Compound; Functional; Remark; Work of separation [J/m²]
rhombohedral InF₃(101̄4) grown on rhombohedral MgTiO₃(101̄4); ML-r²SCAN+rVV10; this method failed a lab check; 1.64
tetragonal TiAl₃(001) grown on hexagonal WSe₂(0001); ML-r²SCAN+rVV10; this method failed a lab check; 0.85
tetragonal Ti₅Si₄(100) grown on cubic BaSnO₃(100); ML-r²SCAN+rVV10; this method failed a lab check; 3.19
rock-salt KH(100) grown on tetragonal Cu₂WS₄(001); ML-r²SCAN+rVV10; this method failed a lab check; 0.22